# Surrogate-model predictions for materials that may not exist

ordered Hf₀.₇₅Zr₀.₂₅O₂ (#1), O self-interstitial, growth conditions giving the lowest defect formation energy | ML-r²SCAN with HSE06 band edges (remark: further charges may be stable) | defect formation energy at the valence band maximum (q = 0): 2.8 eV
CaCuP (P63/mmc), N on P's site, in the growth that favours it most | ML-r²SCAN with HSE06 band edges (remark: further charges may be stable) | defect formation energy at the valence band maximum (q = 0): 2.1 eV
O₃SiSr (#221), missing Si atom, growth conditions giving the lowest defect formation energy | ML-r²SCAN with HSE06 band edges (remark: further charges may be stable) | defect formation energy at the valence band maximum (q = 0): 5.0 eV
ZnMg3Te4 (P-43m), Mg on Zn's site, in the growth that favours it most | ML-r²SCAN+rVV10 with HSE06 band edges (remark: further charges may be stable) | defect formation energy at the valence band maximum (q = 0): -0.1 eV
O₄ScTa (#15), O self-interstitial, growth conditions giving the lowest defect formation energy | ML-r²SCAN with HSE06 band edges (remark: further charges may be stable) | defect formation energy at the valence band maximum (q = 0): 3.0 eV
BiTaO4 (Pnna), Mg on Bi's site, in the growth that favours it most | ML-r²SCAN with HSE06 band edges (remark: further charges may be stable) | defect formation energy at the valence band maximum (q = 0): 2.5 eV
CeZr11O24 (P1), interstitial O, in the growth that favours it most | ML-r²SCAN with HSE06 band edges (remark: further charges may be stable) | defect formation energy at the valence band maximum (q = 0): 2.3 eV
AsInSeZn (#160), Co replacing Zn, growth conditions giving the lowest defect formation energy | ML-r²SCAN with HSE06 band edges (remark: further charges may be stable) | defect formation energy at the valence band maximum (q = 0): 0.6 eV
Al₂Ca₃P₄ (#15), O replacing P, growth conditions giving the lowest defect formation energy | ML-r²SCAN with HSE06 band edges (remark: further charges may be stable) | defect formation energy at the valence band maximum (q = 0): 1.9 eV
AlO₃Si (#162), P replacing O, growth conditions giving the lowest defect formation energy | ML-r²SCAN with HSE06 band edges (remark: further charges may be stable) | defect formation energy at the valence band maximum (q = 0): 4.4 eV
Nb₇PaPd₁₂S₃₂ (#8), Nb on the Pd site, growth conditions giving the lowest defect formation energy | ML-r²SCAN with HSE06 band edges (remark: further charges may be stable) | defect formation energy at the valence band maximum (q = 0): 1.6 eV
LuS₆Sc₃ (#11), Mg replacing Lu, growth conditions giving the lowest defect formation energy | ML-r²SCAN with HSE06 band edges (remark: further charges may be stable) | defect formation energy at the valence band maximum (q = 0): 1.2 eV